LaYO3/PbHf0.75Ti0.25O3 heterojunction, coherently strained to (001)-oriented LaInO3 by an ML model of a dielectric-dependent hybrid+SOC (remark: this method failed a lab check) → hole barrier from the first layer into the second -0.84 eV
cubic Tl2TcI2Cl4 in F-43m, No. 216 by ML-r2SCAN+rVV10 → mean electron mass 2.21 m_e
film of P2_13 CoSi(100) on Fd-3m LiGa(100) by ML-r2SCAN+rVV10 (remark: this method failed a lab check) → work of separation 2.24 J/m²
amorphous Si73La14Sc13 oxide by an ML model of a learned potential → density 2.97 g/cm³
Lu3In5Sn2O14 in P63cm by ML-DD-r2SCANH → predicted band gap 2.71 eV
amorphous Te-Ti-S (19 at.% Ti and 17 at.% S, balance Te) by ML-r2SCAN with HSE06's shift (remark: a learned potential made the glass; this method failed a lab check) → predicted Tauc gap 0.80 eV
HfTh7O16 in P1 by ML-r2SCAN meta-GGA → predicted band gap 4.80 eV
triclinic IrV2Se6 in P-1, No. 2 by ML-r2SCAN+rVV10 → plasma frequency 0.98 eV
orthorhombic MgAgBi in Pnma, No. 62 by ML-r2SCAN meta-GGA → bulk modulus 54 GPa
Sr2Hf7O16 in R-3, Sr on Hf's site, in the growth that favours it most by ML-r2SCAN with HSE06 band edges (remark: further charges may be stable) → formation energy with Fermi level in mid gap 0.46 eV
tetragonal BaSrSi(100) surface in P4/nmm, No. 129 by ML-r2SCAN meta-GGA → ionization energy 2.09 eV
K3NaHf2O6 in C2/c by ML-HSE06 hybrid DFT → electronic permittivity 3.08